Learned estimates of DFT results.

ML-r2SCAN+rVV10 with HSE06 band edges predicts that Nb₃Pt(100) (Pm3̄n)/KMgF₃(100) (Pm3̄m) (remark: this method failed a lab check) has an electron barrier of 3.37 eV.

ML-r2SCAN+rVV10 gives glassy (Bi₂O₃)₀.₆₉(Lu₂O₃)₀.₃₁ (remark: a learned potential made the glass) a formation energy of -2.03 eV/atom.

ML-r²SCAN gives ZnGa₆Mn (space group P4/mmm) a plasma frequency of 5.77 eV.

ML-r2SCAN+rVV10 with HSE06 band edges predicts that Ba₃V₂O₈(0001) (R3̄m) with a RbErO₂(0001) (R3̄m) overlayer (remark: 4f levels left out) has a valence offset (film less substrate) of 2.00 eV.

ML-r²SCAN gives a (011̄1) slab of ZrBa₂Ge₃ (space group P3m1) a surface energy of 0.59 J/m2.

ML-r2SCAN+rVV10 gives a neutral selenium-site vacancy (V_{Se}) in TbTlP₂Se₆ (space group P2₁) (Se-rich limit) a formation energy of 1.09 eV.

ML-r²SCAN gives the (010) surface of K2NaAl3Sn15 (space group P1) (from the bulk band edges) an ionization potential of 4.02 eV.

ML-r²SCAN gives a dilute Al solute in Pt (space group Fm-3m) a heat of solution from its element of -2.96 eV.

ML-r2SCAN+U predicts that Mo₂MnP₃O₁₄ (space group P2₁/c) has a bulk modulus of 54 GPa.

ML-r2SCAN+rVV10 gives a neutral Se vacancy in Ba2AgAsSe (space group P63/mmc) (Se-rich) a formation energy of 5.03 eV.

ML-r²SCAN predicts that a (201̄) slab of Ga₃Zn₅ (space group C2/m) has a surface energy of 0.52 J/m2.

ML-r2SCAN+rVV10 gives ordered SrS₀.₅Te₀.₅ (space group P4/nmm) a shear modulus of 24.7 GPa.